Machine-learning estimates, not calculations

{"formula": "h-boron nitride", "case": "niobium–rhenium defect pair (Nb_B–Re_B)", "xc": "ML-HSE06 hybrid DFT", "association energy (energy cost of separating the pair) for Nb_B^{0} + Re_B^{0} → (Nb_B–Re_B)^{0} [eV]": 1.56}